Estimates, from a fitted model

compound | ML-estimated work function [electron-volts]
Sn3Bi2Te6 4.92
Cs5HfReO8 3.15
V3Si0.4Ge0.6 4.31
Zn0.9Sn1.1N2 4.83
MgSn2 4.12
MgPt2 4.59
GdC6 (P63/mmc) 4.12
Al4Bi2W2O15 5.46
BaSrSeF 2.70
P0.99Al0.01 4.41
SbS 5.03
AlC2 4.86
W6PrS8 4.79
Rb0.01Cs0.99 1.96
HoAg3Au 4.16
Bi2Se2.7S0.3 5.41